# Output of a DFT surrogate for real and hypothetical materials (not first-principles results)

When B and Sc on each other's sites in Sc3BAs4 (space group #215) (charge: 0) is calculated with ML-r²SCAN+rVV10, the E_f (close antisite pair) is 2.46 eV. We ran ML-r2SCAN on Pb and Te on each other's sites in Pb2TeO6 (space group #163) (charge: 0) and found that its E_f (close antisite pair) is 3.22 eV. We ran ML-r2SCAN on Ge and Mo on each other's sites in TaGeMoC (space group #8) (charge: 0) and found that its E_f (close antisite pair) is 3.92 eV. We ran ML-r2SCAN on B and As on each other's sites in boron monoarsenide (BAs) (space group #216) (charge: 0) and found that its E_f (close antisite pair) is 3.08 eV. When Mo and Sc on each other's sites in Mo3Sc4 (space group #67) (charge: 0) is calculated with ML-r2SCAN, the E_f (close antisite pair) is 1.31 eV. When Ni and Y on each other's sites in Ni3YRh8 (space group R3m) (charge: 0) is calculated with ML-r2SCAN, the E_f (close antisite pair) is 1.23 eV. When Ni and Ti on each other's sites in Ni9Ti2Y (space group #123) (charge: 0) is calculated with ML-r2SCAN, the E_f (close antisite pair) is 1.34 eV. We ran ML-r2SCAN on In and Sb on each other's sites in Sb2In3 (space group #164) (charge: 0) and found that its E_f (close antisite pair) is 0.70 eV. When S and Ga on each other's sites in SnGa2CaSeS4 (space group #164) (charge: 0) is calculated with ML-r²SCAN+rVV10, the E_f (close antisite pair) is 3.27 eV. When Al and Ti on each other's sites in ZnAl2TiN4 (space group I-42m) (charge: 0) is calculated with ML-r2SCAN, the E_f (close antisite pair) is 0.18 eV. We ran ML-r2SCAN on P and Ga on each other's sites in Ag3Cu5GaTe3P4 (space group #123) (charge: 0) and found that its E_f (close antisite pair) is 0.91 eV. We ran ML-r2SCAN on Ir and V on each other's sites in V2IrO7 (space group #140) (charge: 0) and found that its E_f (close antisite pair) is 1.68 eV. When Ga and Si on each other's sites in Fe2Ga3Si (space group Fd-3m) (charge: 0) is calculated with ML-r2SCAN, the E_f (close antisite pair) is 0.58 eV. When Be and Nb on each other's sites in Nb3Be2TaSr6O18 (space group #164) (charge: 0) is calculated with ML-r2SCAN, the E_f (close antisite pair) is 1.55 eV. We ran ML-r2SCAN on Mo and V on each other's sites in Mg9V3Mo4 (space group Fm-3m) (charge: 0) and found that its E_f (close antisite pair) is 0.02 eV. When Sr and Ge on each other's sites in strontium orthogermanate (Sr2GeO4) (space group #139) (charge: 0) is calculated with ML-r2SCAN, the E_f (close antisite pair) is 6.93 eV. We ran ML-r²SCAN+rVV10 on Lu and Se on each other's sites in LuLaSe3 (space group #63) (charge: 0) and found that its E_f (close antisite pair) is 7.25 eV. We ran ML-r2SCAN on Pt and Pd on each other's sites in IrPdPtTa (space group #47) (charge: 0) and found that its E_f (close antisite pair) is 0.05 eV. We ran ML-r2SCAN on Ge and Se on each other's sites in Pd3GeSe (space group Pmc21) (charge: 0) and found that its E_f (close antisite pair) is 0.75 eV. When Mg and Ag on each other's sites in Ga2Ag2MgCa (space group #164) (charge: 0) is calculated with ML-r2SCAN, the E_f (close antisite pair) is 0.49 eV. When Si and Mg on each other's sites in MgSi2 (space group #212) (charge: 0) is calculated with ML-r2SCAN, the E_f (close antisite pair) is 1.19 eV. When Sr and Au on each other's sites in InAuSr (space group #62) (charge: 0) is calculated with ML-r2SCAN, the E_f (close antisite pair) is 2.48 eV. When Ca and Si on each other's sites in CaSi2O5 (space group #55) (charge: 0) is calculated with ML-r2SCAN, the E_f (close antisite pair) is 5.89 eV. When N and O on each other's sites in Si15O8N14 (space group #36) (charge: 0) is calculated with ML-r2SCAN, the E_f (close antisite pair) is 0.87 eV. When Ni and Si on each other's sites in Ni2Sc3Si3 (space group #63) (charge: 0) is calculated with ML-r2SCAN, the E_f (close antisite pair) is 1.60 eV. When Ga and Ge on each other's sites in GaBaGe (space group #187) (charge: 0) is calculated with ML-r2SCAN, the E_f (close antisite pair) is 0.20 eV. We ran ML-r2SCAN on Ca and Zn on each other's sites in Zn23Ca6Sb (space group #225) (charge: 0) and found that its E_f (close antisite pair) is 2.02 eV. We ran ML-r²SCAN+rVV10 on Ir and Sr on each other's sites in SrIrO4 (space group P21/c) (charge: 0) and found that its E_f (close antisite pair) is 4.79 eV. When Zn and Sr on each other's sites in Zn5SrO6 (space group #12) (charge: 0) is calculated with ML-r2SCAN, the E_f (close antisite pair) is -0.21 eV. When Zr and O on each other's sites in NbZrO4 (space group #2) (charge: 0) is calculated with ML-r2SCAN, the E_f (close antisite pair) is 8.36 eV. When Cd and Mg on each other's sites in Cd3Mg4Se2S5 (space group #119) (charge: 0) is calculated with ML-r2SCAN, the E_f (close antisite pair) is -0.10 eV. We ran ML-r2SCAN on Au and Cu on each other's sites in Au2Cu (space group #140) (charge: 0) and found that its E_f (close antisite pair) is 0.35 eV.